Surrogate-model predictions

At the surrogate r2SCAN+rVV10 level, an YPt₃(111)/CaPdF₆(112̄0) junction (remark: this method failed a lab check: work of separation) shows a work of interfacial separation of 2.73 J/m^2.

At the surrogate r2SCAN+rVV10 level, a LaRh(010)/Cu₂SnTe₃(010) junction shows a work of interfacial separation of 1.65 J/m^2.

At the surrogate r2SCAN+rVV10 level, Pb(111) on TiO2-ended SrTiO3(001) (cubic perovskite structure) (remark: this method failed a lab check: a work of adhesion's change between two substrates) shows a work of separation (WoS) of 0.56 J/m^2.

At the surrogate r2SCAN+rVV10 level, P4/nmm PbClF(001) on P4/nmm SrHCl(001) shows a work of interfacial separation of 0.59 J/m^2.

According to surrogate r2SCAN+rVV10, a Zr₅Te₄(110)/TiAl₃(001) junction has a work of interfacial separation of 1.91 J/m^2.

At the surrogate r2SCAN+rVV10 level, a Ta₄N₅(100)/ThSe(100) junction shows a work of interfacial separation of 2.29 J/m^2.

According to surrogate r2SCAN+rVV10, a Ta₂C(101̄0)/MgAg(100) junction has a work of interfacial separation of 3.08 J/m^2.

At the surrogate r2SCAN+rVV10 level, a Ti₅Si₄(001)/HgCdO₂(100) junction (remark: this method failed a lab check: work of separation) shows a work of interfacial separation of 3.77 J/m^2.

At the surrogate r2SCAN+rVV10 level, Ibam Ti6Ge5(011) on P63/mmc Zn(10-10) shows a work of interfacial separation of 2.57 J/m^2.

According to surrogate r2SCAN+rVV10, P42/mnm IrO2(100) on I4/mcm Nb5Ge3(110) has a work of interfacial separation of 4.69 J/m^2.

According to surrogate r2SCAN+rVV10, a RbI(110)/BaSnO₃(110) junction has a work of interfacial separation of 0.58 J/m^2.

According to surrogate r2SCAN+rVV10, the interface between Zn(0001) and RuO₂(110) (remark: this method has passed no lab check, and failed one on pairs that react) has a work of separation (WoS) of 1.6 J/m^2.

According to surrogate r2SCAN+rVV10, P63/mmc Tb(0001) on R-3 ZnGeO3(0001) (remark: this method failed a lab check: work of separation) has a work of interfacial separation of 2.76 J/m^2.

At the surrogate r2SCAN+rVV10 level, a Mo₃Ga(110)/SnO₂(110) junction (remark: this method failed a lab check: work of separation) shows a work of interfacial separation of 2.65 J/m^2.

According to surrogate r2SCAN+rVV10, the interface between Li(110) and Li₂O(111) (remark: this method failed a lab check: a work of adhesion's change between two substrates) has a work of separation (WoS) of 0.39 J/m^2.

At the surrogate r2SCAN+rVV10 level, an Os(101̄1)/ThN(111) junction shows a work of interfacial separation of 4.64 J/m^2.

At the surrogate r2SCAN+rVV10 level, a ZrSiS(001)/In₂S₃(001) junction (remark: this method failed a lab check: work of separation) shows a work of interfacial separation of 0.35 J/m^2.

At the surrogate r2SCAN+rVV10 level, an InGaN₂(010) [wurtzite (10-10)]/BP(111)B junction shows a work of interfacial separation of 2.9 J/m^2.

According to surrogate r2SCAN+rVV10, P42/mnm MnF2(100) on Pnma Ca2SiO4(110) has a work of interfacial separation of 0.74 J/m^2.

According to surrogate r2SCAN+rVV10, Im-3m Na(110) on F-43m BAs(110) (remark: this method failed a lab check: work of separation) has a work of interfacial separation of 1.02 J/m^2.

According to surrogate r2SCAN+rVV10, Immm Rb2PtS2(001) on Fm-3m RbCl(100) has a work of interfacial separation of 0.31 J/m^2.

According to surrogate r2SCAN+rVV10, the interface between Ag(111) and Li₃PO₄(110) (remark: this method failed a lab check: a work of adhesion's change between two substrates) has a work of separation (WoS) of 0.52 J/m^2.

According to surrogate r2SCAN+rVV10, a PtSi(101)/TaB₂(101̄2) junction has a work of interfacial separation of 3.38 J/m^2.

According to surrogate r2SCAN+rVV10, a Co₂MnSi(110)/Cu(100) junction has a work of interfacial separation of 3.41 J/m^2.

At the surrogate r2SCAN+rVV10 level, a Sr(0001)/TaNi₂(112) junction shows a work of interfacial separation of 2.33 J/m^2.

According to surrogate r2SCAN+rVV10, a PtSi(011)/Na(100) junction has a work of interfacial separation of 1.62 J/m^2.

According to surrogate r2SCAN+rVV10, P63/mmc MoTe2(0001) on P-62m NaO(10-10) has a work of interfacial separation of 0.43 J/m^2.

At the surrogate r2SCAN+rVV10 level, a ZrSi(001)/AgCoO₂(0001) junction (remark: this method failed a lab check: work of separation) shows a work of interfacial separation of 2.33 J/m^2.

At the surrogate r2SCAN+rVV10 level, a SrS₂(112)/AlAs(100) junction shows a work of interfacial separation of 1.1 J/m^2.

According to surrogate r2SCAN+rVV10, Pm-3m TiRe(110) on I41/a BaMoO4(112) (remark: this method failed a lab check: work of separation) has a work of interfacial separation of 2.07 J/m^2.

According to surrogate r2SCAN+rVV10, a ScGe(001)/RbAgO(101) junction (remark: this method failed a lab check: work of separation) has a work of interfacial separation of 1.38 J/m^2.

At the surrogate r2SCAN+rVV10 level, Fm-3m NdSe(100) on Fm-3m SrTe(100) (remark: this method failed a lab check: work of separation) shows a work of interfacial separation of 0.48 J/m^2.